Zn2P2S6 (C2/m); ML-r2SCAN+rVV10; magnetic moment per atom 0.000 μ_B/atom
KTlAl2Br4 (P2/m); ML-r2SCAN+rVV10; atomic volume 31.8 Å^3/atom
YTiNi (Imma); ML-r2SCAN; ε2^inter(1.5 eV) 25.6
La₅MnAs₆ (C2/m); ML-r2SCAN+rVV10; compressional wave velocity 4.44 km s⁻¹
Sc2GeSbO6 (R3), at 300 K; ML-r2SCAN+U; lattice component of thermal diffusivity 1.45 mm²/s
Hg₁₀Li₈N₁₄Zn (P1̄); ML-r2SCAN+rVV10 shifted to the HSE06 gap; photon energy at which the direct absorption coefficient reaches 1 μm⁻¹ 1.71 eV
LiNi₂PuO₆ (P2₁/c); ML-r2SCAN; maximum sphere-projected spin moment 1.63 Bohr magnetons
NaCl(100) [Fm3̄m]/SrY₂O₄(001) [Pnma] interface; ML-r2SCAN+rVV10 with HSE06 band edges; ΔEc (film relative to the substrate) 0.03 eV
Bi₄Se₃O₃ (Pmc2₁); ML-r2SCAN+rVV10 and r2SCAN; total integrated IR intensity 10679 km/mol
Ba₂V₃O₉ (P2₁); ML-PBEsol+U; largest longitudinal piezoelectric voltage constant 52 mV m/N
Dy(SeO₃)Cl (P2₁/c); ML-r2SCAN; gap to the next-higher conduction band 0.01 eV
Na₂BeSiSe₄ (C2/c); ML-r2SCAN+rVV10; universal anisotropy 1.88
VMgF₆ (P3̄1c); ML-r2SCAN; pressure derivative of the band gap 0 meV/GPa
Li5PS (P4/mmm); ML-r2SCAN shifted to the HSE06 gap; ideal solar cell efficiency η (thickness L = 0.5 μm, direct absorption) 3.6 %
ZrPd₄Zn₅ (P4/mmm); ML-r2SCAN; ε2^inter(0.75 eV) 62
C₆H₈YNO₉S (P1̄); ML-r2SCAN+rVV10; hole density-of-states effective mass 10.3 m0
GaGeMoO₆ (P4₂nm); ML-r2SCAN+U; vibrational free energy at 600 K -14 meV per atom
TiMoAgAl (Pmmm); ML-r2SCAN; luminous transmittance of a 10 nm thick film 20.5 %
KLiTbInTe₃ (R3̄m); ML-r2SCAN shifted to the HSE06 gap; real part of the refractive index for E ∥ c at 589 nm 3.14
V₂AuN (R3̄m); ML-r2SCAN; maximum sphere-projected spin moment 0.90 Bohr magnetons
CdF₂(111) [Fm3̄m] with a Mo₃B₂(110) [P4/mbm] overlayer; ML-r2SCAN+rVV10 with HSE06 band edges (remark: this method failed a lab check); barrier height ΦBp 4.90 eV
MoRu4Ga3 (I4/mmm); ML-r2SCAN; ε2^inter(0.75 eV) 14.3
KNi2Pt2 (I4/mmm); ML-r2SCAN; modulus of elasticity in tension 93 GPa
FrCrF4 (P2/c); ML-r2SCAN+U; vibrational energy at 0 K 48.6 meV per atom